These calculated values have been blurred a little, so none is exact.

If approximate HSE06 hybrid DFT is used for nitrogen on the oxygen site paired with titanium on the hafnium site (NO–TiHf) in ferroelectric orthorhombic hafnium dioxide (remark: some electrons of N_O–Ti_Hf(-6) may be the host's own; N_O–Ti_Hf(-6) may not be converged), the resulting (−5/−6) level's depth below the conduction band minimum is 0.70 eV.
Result for S substituting for As or P at the In0.5Ga0.5As/InP(001) interface (1.43×10¹⁴ per cm²), approximate r2SCAN meta-GGA level, partitioning energy (bulk In0.5Ga0.5As minus bulk InP): 0.0 eV.
The approximate PBE0 functional places the E_bind ((Mg(B)-Vac(B))⁻² formed from Mg(B)⁻¹ + Vac(B)⁻¹, positive if bound) for magnesium on the boron site paired with a boron vacancy defect (MgB–VB) in hexagonal boron nitride (remark: Mg_B–v_B(-2) may not be converged; Mg_B–v_B can rearrange into a lower defect; v_B can rearrange into a lower defect) at about 1.35 eV.
For the segregation energy E_seg from the Si0.75Ge0.25 interior for Li in an interfacial interstitial site of the Si-on-Si0.75Ge0.25(001) heterostructure (0.83×10¹⁴ per cm²) (remark: the alloy is an ordered stand-in), the approximate r2SCAN meta-GGA value is about 0.08 eV.
If you need the work of separation W_sep for the ε-TaN-structured TaN(11−20)–Re(0001) interface, approximate r2SCAN+rVV10 gives 3.27 J m⁻².
For AlGaN2(000-1) with a Tm overlayer (remark: this method failed its lab check; 4f levels left out), the Φ_Bp at the approximate r2SCAN with HSE06 band edges level of theory is about 0.78 eV.
This section concerns 4H-SiC(0001) with a TiIr3 overlayer (remark: this method failed its lab check), whose Φ_Bp in approximate r2SCAN with HSE06 band edges is 0.92 eV.
Note that the approximate HSE06 hybrid DFT (+4/+3) level's depth below the conduction band minimum for carbon on the oxygen site paired with gallium on the indium site (CO–GaIn) in bixbyite indium sesquioxide is about 0.51 eV.
Here the band offset shift (In0.25Ga0.75As − GaAs) for Al substituting for Ga or In at the In0.25Ga0.75As/GaAs(001) interface (1.56×10¹⁴ per cm²) is given by approximate r2SCAN meta-GGA as about 0.00 eV.
The approximate r2SCAN meta-GGA data give the E_m (3D) for diffusion of the Al(Co)-Vac(Co) complex in fluorite-type cobalt disilicide (Fm-3m) as about 2.9 eV.
